K3Ba9AgPb2O18 (P-1, #2); ML-r²SCAN; CBM effective mass: 4.1 m0
Sr6MoSO12 (C2/m); ML-r²SCAN; CBM effective mass: 2.9 m0
Mn3Ti3Sn2O16 (Cm, #8); ML-r2SCAN+U; CBM effective mass: 4.1 m0
BaCdSTe (P4bm, #100); ML-r2SCAN+rVV10; CBM effective mass: 0.275 m0
NaTlIn2Br4 (P2/m, #10); ML-r2SCAN+rVV10; CBM effective mass: 0.33 m0
Cu3Ti4TaO12 (P6_3/mcm, #193); ML-r²SCAN; CBM effective mass: 2.44 m0
ordered Hg0.5Zn0.5S (P-4m2, #115); ML-r²SCAN; CBM effective mass: 0.120 m0
Zn5Hg15Te3Se16S (P2_1, #4); ML-HSE06 with spin-orbit coupling where it matters, over all directions; CBM effective mass: 0.061 m0